Machine-learned estimates follow: all values approximate what the named method would give, and none is a calculation or measurement. Some random noise has been added.

Our ML-estimated r2SCAN+rVV10 estimate of the relaxed separation work for BaF₂(111) (fluorite structure) covered first with F at an areal density of 10.6 nm^-2 and then with In(101) (remark: this method failed a lab check: a work of adhesion's change between two substrates) is about 0.71 J m-2.
For interstitial F next to interstitial Pt in diamond-cubic Ge (Fd-3m), the ML-estimated HSE06 binding energy Eb (neutral pair from neutral constituents, > 0 is attractive) is about 1.1 eV.
The ML-estimated HSE06 complex binding energy (neutral pair from neutral constituents, positive = bound) for Sr on Ge's site next to interstitial Hf in zinc-blende SiGe (F-43m, an ordered alloy) is 2.8 eV.
The ML-estimated r2SCAN data give the interfacial work of separation (both surfaces relaxed, impurity retained by the one that binds it more strongly) for the CuZn(110)/Ni₂B(101) (CuAl2 structure) interface after the addition of 12.6 Cl atoms per square nanometre (remark: not checked against measurements) as 1.46 J m-2.
The table lists the ML-estimated HSE06 binding energy (positive if they attract) (between neutral defects) for the (N_O + Fe_i) complex in hafnon (HfSiO4) as about 5.1 eV.
The ML-estimated HSE06 data give the binding energy (positive if they attract) (between neutral defects) for Ag on Si's site next to interstitial Li in diamond cubic Si (Fd-3m) as 1.13 eV.
